Pm-3m K3OI(100) on F-43m BN(110) / ML-r2SCAN+rVV10 with HSE06 band edges / valence band offset of K<sub>3</sub>OI with respect to BN 1.6 eV
P4<sub>2</sub>/mnm MgF<sub>2</sub>(110) on top of P-3m1 HfS<sub>2</sub>(0001) / ML-r2SCAN+rVV10 with HSE06 band edges / valence band offset of MgF<sub>2</sub> with respect to HfS<sub>2</sub> -4.7 eV
F-43m ScNiSb(110) on top of F-43m TiNiSn(110) / ML-r2SCAN+rVV10 with HSE06 band edges / valence band offset of ScNiSb with respect to TiNiSn 0.5 eV
Fd-3m C(100) on I4/mmm Ba2ZrO4(001) / ML-r2SCAN+rVV10 with HSE06 band edges / valence band offset of C with respect to Ba<sub>2</sub>ZrO<sub>4</sub> 0.7 eV
Fm-3m SrS(100) on top of P-3m1 SnSe<sub>2</sub>(0001) / ML-r2SCAN+rVV10 with HSE06 band edges / valence band offset of SrS with respect to SnSe<sub>2</sub> 0.6 eV
Pnma BaCl<sub>2</sub>(100) on top of F-43m GaAs(110) / ML-r2SCAN+rVV10 with HSE06 band edges / valence band offset of BaCl<sub>2</sub> with respect to GaAs -3.7 eV
I-42d AgGaSe<sub>2</sub>(101) on top of I-42d CuGaSe<sub>2</sub>(110), coincidence cell 2 / ML-r2SCAN+rVV10 with HSE06 band edges / valence band offset of AgGaSe<sub>2</sub> with respect to CuGaSe<sub>2</sub> -0.3 eV
P21/m PbTi3O7(100) on Fm-3m Mg2Si(110) / ML-r2SCAN+rVV10 with HSE06 band edges / valence band offset of PbTi<sub>3</sub>O<sub>7</sub> with respect to Mg<sub>2</sub>Si -2.5 eV